ML-r²SCAN with spin–orbit coupling predicts that Pa3NbO2F16 (P2/c) has a CB spin-splitting coefficient α of 0.0000 eV Å.